Predictions of a model fitted to DFT for real and hypothetical materials (not first-principles results)

Task: estimate the ML-r²SCAN+rVV10 result for the AuAl2(111)/ML SnO junction.
Answer: work of adhesion W_adh for rigid separation 0.8 J m-2

Q: What does ML-r²SCAN+rVV10 give for monolayer HfSe2 on Pt3Sn(111)?
A: The work of adhesion W_adh for rigid separation is 0.8 J m-2.

Task: estimate the ML-r²SCAN+rVV10 result for the Mg(10-10)/ML MoSe2 junction.
Answer: work of adhesion W_adh for rigid separation 0.5 J m-2

Task: estimate the ML-r²SCAN+rVV10 result for the ZrN(100)/ML GaS junction.
Answer: work of adhesion W_adh for rigid separation 1.5 J m-2

Task: estimate the ML-r²SCAN+rVV10 result for the ZrN(100)/ML MoSi2N4 junction.
Answer: work of adhesion W_adh for rigid separation 0.7 J m-2

Q: What does ML-r²SCAN+rVV10 give for the IrTe2/ML GeS junction?
A: The work of adhesion W_adh for rigid separation is 0.3 J m-2.

Q: What does ML-r²SCAN+rVV10 give for the Ag(100)/ML ZrSe3 junction?
A: The work of adhesion W_adh for rigid separation is 1.2 J m-2.

Task: estimate the ML-r²SCAN+rVV10 result for the ZrSiSe/ML HfSe2 junction.
Answer: work of adhesion W_adh for rigid separation 0.3 J m-2

Task: estimate the ML-r²SCAN+rVV10 result for the Ru(11-20)/ML WSe2 junction.
Answer: work of adhesion W_adh for rigid separation 1.4 J m-2

Task: estimate the ML-r²SCAN+rVV10 result for monolayer PbI2 on Ru(10-11).
Answer: work of adhesion W_adh for rigid separation 1.1 J m-2

Q: What does ML-r²SCAN+rVV10 give for the Sb(0001)/ML PtS2 junction?
A: The work of adhesion W_adh for rigid separation is 0.3 J m-2.

Task: estimate the ML-r²SCAN+rVV10 result for the Ir(111)/ML MoSSe (Se side down) junction.
Answer: work of adhesion W_adh for rigid separation 1.2 J m-2

Q: What does ML-r²SCAN+rVV10 give for the Au(111)/ML TiS3 junction?
A: The work of adhesion W_adh for rigid separation is 0.6 J m-2.

Task: estimate the ML-r²SCAN+rVV10 result for the Zn(10-10)/ML WSSe (S side down) junction.
Answer: work of adhesion W_adh for rigid separation 0.4 J m-2

Q: What does ML-r²SCAN+rVV10 give for the Pd(110)/ML SnS2 junction?
A: The work of adhesion W_adh for rigid separation is 2.0 J m-2.

Q: What does ML-r²SCAN+rVV10 give for the Ta2Se/ML WSi2N4 junction?
A: The work of adhesion W_adh for rigid separation is 0.3 J m-2.

Q: What does ML-r²SCAN+rVV10 give for the Re(10-10)/ML PtSe2 junction?
A: The work of adhesion W_adh for rigid separation is 3.5 J m-2.

Task: estimate the ML-r²SCAN+rVV10 result for the NiAl(110)/ML h-BN junction.
Answer: work of adhesion W_adh for rigid separation 0.3 J m-2

Task: estimate the ML-r²SCAN+rVV10 result for the CuZn(110)/ML PdS2 junction.
Answer: work of adhesion W_adh for rigid separation 1.0 J m-2

Q: What does ML-r²SCAN+rVV10 give for the Rh(110)/ML α-In2Se3 (octahedral In down) junction?
A: The work of adhesion W_adh for rigid separation is 2.7 J m-2.

Task: estimate the ML-r²SCAN+rVV10 result for the NiAl(110)/ML SnSe junction.
Answer: work of adhesion W_adh for rigid separation 1.2 J m-2

Q: What does ML-r²SCAN+rVV10 give for the VN(100)/ML SnS2 junction?
A: The work of adhesion W_adh for rigid separation is 0.9 J m-2.

Task: estimate the ML-r²SCAN+rVV10 result for the Cu(111)/ML PdS2 junction.
Answer: work of adhesion W_adh for rigid separation 1.3 J m-2

Q: What does ML-r²SCAN+rVV10 give for the TaN(100)/ML GaTe junction?
A: The work of adhesion W_adh for rigid separation is 1.3 J m-2.

Q: What does ML-r²SCAN+rVV10 give for the Td-MoTe2/ML WSi2N4 junction?
A: The work of adhesion W_adh for rigid separation is 0.3 J m-2.

Task: estimate the ML-r²SCAN+rVV10 result for the Tl(0001)/ML SnS2 junction.
Answer: work of adhesion W_adh for rigid separation 0.6 J m-2

Q: What does ML-r²SCAN+rVV10 give for the Zn(10-10)/ML GaS junction?
A: The work of adhesion W_adh for rigid separation is 0.3 J m-2.

Task: estimate the ML-r²SCAN+rVV10 result for monolayer ZrSe3 on AuAl2(111).
Answer: work of adhesion W_adh for rigid separation 1.5 J m-2

Q: What does ML-r²SCAN+rVV10 give for the Os(10-10)/ML MoSi2N4 junction?
A: The work of adhesion W_adh for rigid separation is 0.5 J m-2.

Task: estimate the ML-r²SCAN+rVV10 result for the IrO2(110)/ML BiOI junction.
Answer: work of adhesion W_adh for rigid separation 0.7 J m-2

Q: What does ML-r²SCAN+rVV10 give for the ZrN(100)/ML Sb2Te3 junction?
A: The work of adhesion W_adh for rigid separation is 1.3 J m-2.